Crystal & Symmetry & Case & Theory & Remark & Result \\
\hline
monoclinic Sr₂Ga₇Cu₂Pd₁₅ & Cm & - & ML-r²SCAN & - & G 39.6 GPa \\
a-Si₄₉Te₃₄As₁₇ & - & - & ML-r2SCAN+D3 & a learned potential made the glass & formation energy per atom 0.00 eV/atom \\
amorphous Ge32In11As10Se47 & - & - & ML-r²SCAN & a learned potential made the glass & static relative permittivity 19.6 \\
rhombohedral Ag₂LiScCl₆ & R3 & - & ML-r²SCAN & - & predicted energy band gap 3.15 eV \\
orthorhombic Ba₆Cd₂₁In₁₁Cu₂ & Pnma & (101) surface & ML-r²SCAN & - & WF 3.45 eV \\
SrWO4 & I41/a & W on Sr's site & ML-HSE & further charges may be stable & donor level (+/0) above Ev 4.39 eV \\
LaNbO₄(221̄) [C2/c]/SiO₂(101̄0) [P3₂21] interface & - & - & ML-r2SCAN+rVV10 & this method failed a lab check & W_sep 2.97 J m-2 \\
a-SiO₂/a-HfO₂ heterostructure with a ternary oxide interlayer of 50 cation% La and 50 cation% Tc & - & - & ML-r²SCAN & a learned potential made the glass; this method failed a lab check; the HfO2 is largely crystalline & gate threshold voltage shift -0.470 V \\
hexagonal Ir₃Ga & P6₃/mmc & (112̄0) surface & ML-r²SCAN & - & WF 4.89 eV \\
monoclinic HfZrMnSi₂ & C2/m & (101) surface & ML-r²SCAN & - & WF 3.87 eV \\
tetragonal WRu₄Au₃ & I4/mmm & (001) surface & ML-r²SCAN & - & specific surface energy 1.06 J m-2 \\
monoclinic Ge₂TcO₆ & P2₁/c & - & ML-HSE & - & ΔHf -1.62 eV/atom \\
tetragonal Zr₃Te & I4̄ & Te_Zr + Zr_Te antisite pair, charge: 0 & ML-r²SCAN & - & antisite pair formation energy (nearby sites) 2.20 eV \\
amorphous Na94Ta6 oxynitride with 50% N & - & - & ML-r2SCAN+rVV10 & a learned potential made the glass & Young's modulus 29.9 GPa \\
hexagonal TiNi₅ & P6/mmm & (0001) surface & ML-r²SCAN & - & WF 4.93 eV \\
oxygen in aluminum at 400 K & - & - & ML-r²SCAN & - & intergranular segregation free energy -0.37 eV \\